Compound & Symmetry & Case & Functional & Result \\
\hline
HGdO$_2$ & #166 & (02-21)-oriented surface & ML-DFT-r2SCAN & E$_{vac}$ − E$_{VBM}$ 5.5 eV \\
NaLi2 & P6/mmm & (10-11) surface & ML-DFT-PBEsol & work function Φ 2.9 eV \\